Estimates, from a fitted model

For each compound: ML-estimated volume per atom [Å³]; ML-estimated highest zone-center phonon frequency [cm⁻¹]; ML-estimated formation enthalpy [eV per atom]; ML-estimated melting point [K]
BaF6C6N4Cl2 (P21/c, no. 14), 15.6 1900 -1.04 459
LuHSO5, 10.9 2300 -2.31 1143
AgBi(SbS3)2 (P-1), 24 340 -0.25 871
NaGe2BH2O7, 11.0 2200 -1.93 963
Hf5In4C2, 18.6 520 -0.63 2040
Ba2SnTe2O2, 28 580 -1.99 1313
I7N2Cl2F3, 31 890 -0.17 312
CaPC1.84Mn0.16O9, 15.1 1700 -2.03 823
HoMnAl, 19.8 310 -0.35 1404
Ca17Tm16Pt4Zn8O57, 12.6 690 -3.06 1912
MgH6S3F3, 13.3 2800 -1.17 399
SrOsSi (I41md, no. 109), 23 420 -0.45 1732
Au0.96Pt0.04, 16.9 150 0.03 1318
CaKNdS3, 26 280 -2.21 1785
RbBaB5O9, 12.8 1500 -2.77 1124
ErH2IO2, 14.8 2400 -2.06 1014
Mo0.1PbW0.9O4, 15.0 950 -1.92 1326
CsAg5S3, 23 290 -0.39 1042
Na2As2CuH8, 13.3 2100 -0.07 495
K2H2Hg3I8O, 34 930 -0.68 519
Cu0.99Cd0.01F2, 11.5 560 -1.87 1047
YB4Ni, 9.9 900 -0.62 2095
Cu2I2O, 23 570 -0.43 814
Br2Hf3Ho4Se12, 27 250 -1.77 1652